Machine-learning estimates for materials that may not exist (not simulated directly)

At the ML-r2SCAN level, Th5Pt4Cd (P4/mbm) shows a S-wave velocity V<sub>S</sub> of 1.42 km/s.
At the ML-r2SCAN level, ZrNi7GePd3Au (Pmm2) shows a S-wave velocity V<sub>S</sub> of 2.43 km/s.
According to ML-r2SCAN, Sr<sub>5</sub>Mg<sub>2</sub>Cr<sub>8</sub>Ag<sub>11</sub>Au<sub>6</sub> (Cmmm) has a S-wave velocity V<sub>S</sub> of 1.87 km/s.
According to ML-r2SCAN, Mn<sub>2</sub>Si<sub>3</sub> (P-3m1) has a S-wave velocity V<sub>S</sub> of 4.26 km/s.
At the ML-r2SCAN+rVV10 level, RbHC<sub>4</sub>O<sub>4</sub>N<sub>2</sub> (Pbcm) shows a S-wave velocity V<sub>S</sub> of 1.86 km/s.
According to ML-r2SCAN, RhPd<sub>2</sub> (I4/mmm) has a S-wave velocity V<sub>S</sub> of 2.60 km/s.
At the ML-r2SCAN level, YTiNi (P4/nmm) shows a S-wave velocity V<sub>S</sub> of 2.46 km/s.
At the ML-r2SCAN level, La2MgIn8 (P4/mmm) shows a S-wave velocity V<sub>S</sub> of 1.88 km/s.
According to ML-r2SCAN, Zr<sub>2</sub>In (P-62m) has a S-wave velocity V<sub>S</sub> of 2.54 km/s.
At the ML-r2SCAN+rVV10 level, Sn<sub>3</sub>SbSe<sub>6</sub> (P2<sub>1</sub>/m) shows a S-wave velocity V<sub>S</sub> of 1.46 km/s.
At the ML-r2SCAN level, IrCu<sub>2</sub>Zn<sub>8</sub> (Immm) shows a S-wave velocity V<sub>S</sub> of 2.16 km/s.
According to ML-r2SCAN+U, Ca2CoMoO6 (No. 14) has a S-wave velocity V<sub>S</sub> of 3.89 km/s.